trigonal PbGa2O4 (P-3m1)
functional: ML-r2SCAN+U
electron mass (along c): 1.2 m_e

monoclinic In3SbP2 (Cc), (10-1) surface, from the bulk band edges
functional: ML-r2SCAN+rVV10
electron affinity: 4.5 eV

rhombohedral ScHf2Al4Cu (R-3m)
functional: ML-r2SCAN
cohesive energy with spin-orbit coupling: 4.7 eV/atom

Al (110)/rhombohedral LaAlO3 (01-12) interface, fit 3
functional: ML-r2SCAN+rVV10 with HSE06 band edges
remark: this method failed a lab check
hole barrier: 3.4 eV

ReFeB (Pnma)
functional: ML-r2SCAN
spin polarisation at Fermi level: -7 %

Cd2Sc2(B2O5)(BO3)2 (P-1)
functional: ML-r2SCAN
bulk over shear modulus: 2.6

rhombohedral Hf2ScTaN4 (R-3m)
functional: ML-r2SCAN
sunlight absorbed by an opaque piece: 15 %

Ca2Cu4Al5 (Fmmm)
functional: ML-r2SCAN
reflectance (450 nm): 57 %